Machine-learning estimates, not calculations

## monoclinic ZrO2, Ba on Zr's site next to interstitial F
ML-estimated HSE06 results
binding energy with the Fermi level at the conduction band's bottom: 0.47 eV

## cubic Y2O3 in Ia-3, Ca on Y's site next to interstitial Cu
ML-HSE06 results
reaction energy gain for Ca_Y(0) + Cu_i(+2) → Ca_Y–Cu_i(+2): 0.97 eV

## α-quartz GeO2 in P3121, La in place of one Ge atom next to a Mg_Ge substitution
surrogate HSE06 results
binding energy (positive if they attract) (Fermi level at mid-gap): 1.55 eV

## zinc-blende AlAs, substitutional S on the As site adjacent to the Nb_Al substitutional defect
ML-HSE06 results
binding energy (positive if they attract) (Nb_Al(0) + S_As(+1) → Nb_Al–S_As(+1)): 0.49 eV